Surrogate-model predictions

- Pm3̄m LaSn₃(100)/Pnma PbBr₂(100) interface: surrogate r²SCAN+rVV10 (remark: this method failed a lab check: work of separation) work of separation 0.76 J m⁻²
- Imm2 Cu₂SnTe₃(010)/Fd3̄m Bi₂Sn₂O₇(110) interface: surrogate r²SCAN+rVV10 (remark: this method failed a lab check: work of separation) work of separation 0.32 J m⁻²
- Cmcm SrSn(010)/Cmcm Zr₃AlN(010) interface: surrogate r²SCAN+rVV10 work of separation 1.71 J m⁻²
- Pnma CoB(210) on P63/mcm Ti5Si3(10-11): surrogate r²SCAN+rVV10 work of separation 4.29 J m⁻²
- P4₂/mnm ZnF₂(100)/P4̄m2 InGaP₂(100) [zincblende (110)] interface: surrogate r²SCAN+rVV10 work of separation 1.01 J m⁻²
- P6₃/mmc Be(0001)/I4/mmm MoSi₂(001) interface: surrogate r²SCAN+rVV10 work of separation 2.39 J m⁻²
- I4₁md NbAs(001)/Pmc2₁ AlInN₂(110) [wurtzite (10-10)] interface: surrogate r²SCAN+rVV10 (remark: this method failed a lab check: work of separation) work of separation 2.96 J m⁻²
- CuAu(101)–VSi₂(112̄1) (C40 type) interface: surrogate r²SCAN+rVV10 (remark: this method has passed no lab check, and failed one on pairs that react) work of separation 2.57 J m⁻²
- P6₃/mmc NiSb(101̄1)/F4̄3m CuI(100) interface: surrogate r²SCAN+rVV10 (remark: this method failed a lab check: work of separation) work of separation 0.99 J m⁻²
- Pnnm PtGe₂(010)/R3̄m NaScO₂(101̄4) interface: surrogate r²SCAN+rVV10 (remark: this method failed a lab check: work of separation) work of separation 0.55 J m⁻²
- P6₃/mmc V₂AlC(101̄0)/Ibam Ba₂ZnBi₂(110) interface: surrogate r²SCAN+rVV10 (remark: this method failed a lab check: work of separation) work of separation 0.94 J m⁻²
- P2₁ Te₂O₅(101̄)/R3̄m RbTbS₂(101̄4) interface: surrogate r²SCAN+rVV10 work of separation 0.97 J m⁻²
- Bi(0001)–Hf-terminated HfB₂(0001) (aluminium diboride type) interface: surrogate r²SCAN+rVV10 (remark: this method has passed no lab check, and failed one on pairs that react) work of separation 1.68 J m⁻²
- R3̄m YOF(0001)/P4₂/mnm MgSb₂O₆(001) interface: surrogate r²SCAN+rVV10 work of separation 1 J m⁻²
- Bi(0001)–RuO₂(100) (rutile type) interface: surrogate r²SCAN+rVV10 (remark: this method has passed no lab check, and failed one on pairs that react) work of separation 0.76 J m⁻²
- Fm3̄m Au(100)/R3̄m RbLuS₂(0001) interface: surrogate r²SCAN+rVV10 (remark: this method failed a lab check: work of separation) work of separation 0.43 J m⁻²
- P21/c MoO2(10-1) on R-3 CaMgC2O6(10-11): surrogate r²SCAN+rVV10 (remark: this method failed a lab check: work of separation) work of separation 0.64 J m⁻²
- Cmcm CrB(010)/Fm3̄m Rb₂Se(110) interface: surrogate r²SCAN+rVV10 (remark: this method failed a lab check: work of separation) work of separation 0.85 J m⁻²
- Fm3̄m Al(110)/R3̄m TlSbTe₂(112̄0) interface: surrogate r²SCAN+rVV10 (remark: this method failed a lab check: work of separation) work of separation 0.71 J m⁻²
- P6₃/mcm Zr₅Si₃(101̄0)/I4/mmm In(110) interface: surrogate r²SCAN+rVV10 work of separation 2.72 J m⁻²
- Pm-3m TbMg(110) on Im-3m Cs(110): surrogate r²SCAN+rVV10 work of separation 0.37 J m⁻²
- P42/mnm MoO2(100) on R-3 BaSnF6(01-12): surrogate r²SCAN+rVV10 (remark: this method failed a lab check: work of separation) work of separation 0.66 J m⁻²
- Pm3̄m RuAl(110)/Fm3̄m PbS(111) interface: surrogate r²SCAN+rVV10 (remark: this method failed a lab check: work of separation) work of separation 1.05 J m⁻²
- Be(0001)–CoSi(110) (FeSi type) interface: surrogate r²SCAN+rVV10 (remark: this method has passed no lab check, and failed one on pairs that react) work of separation 2.52 J m⁻²